Estimated by a model fitted to DFT

At the ML-predicted HSE06 level, a single Te atom replacing O adjacent to the Li_i defect in monoclinic HfO2 (P21/c) shows a charge-neutral pair binding energy of 0.46 eV.